Ag2MnSe2 (Immm) by ML-DFT-r2SCAN -> energy separation to the next conduction band 1.65 eV
Ag₇Au₂ (P6̄2m, no. 189) by ML-DFT-r2SCAN -> reflectivity at 650 nm 92.9 %
Sc₂RhAg₂ (Amm2, no. 38) by ML-DFT-r2SCAN -> 33 component of the elastic stiffness tensor in Voigt notation 143 GPa
Sn₅LuTe₄ (I4/m, no. 87) by ML-r²SCAN+rVV10 -> highest plasma frequency ω_p in any direction 3.85 eV
Sr₄Ga₆O₁₂S (I4̄3m, no. 217) by ML-DFT-r2SCAN -> maximum harvesting FOM (e_31,f)²/(ε_0ε_r) 3.26 GPa
SrCa₂₇ZnIn₃Cu₃Te₆ (P1, no. 1) by ML-DFT-r2SCAN -> density of states at the Fermi level with spin-orbit coupling 0.457 per eV per atom
BaRu₂Si₂ (I4/mmm, no. 139) by ML-DFT-r2SCAN -> minimum unscreened plasma energy over polarizations 2.34 eV
SnTiNiAu (F4̄3m, no. 216) by ML-DFT-r2SCAN -> L* 74.9
Ra₂CrTaO₆ (Fm3̄m, no. 225) by ML-r²SCAN+U and HSE06 -> α_el 18.0 Å³ per formula unit
MgPt2O6 (P-31m) by ML-DFT-r2SCAN -> D_calc 8.61 g/cm^3
Sr₄AsNTe (Cmcm, no. 63) by ML-r²SCAN+rVV10 -> average phonon frequency 143 cm-1
Pd₃Cu₃Zn₈ (Immm, no. 71) by ML-DFT-r2SCAN -> reflectivity at 550 nm 69.5 %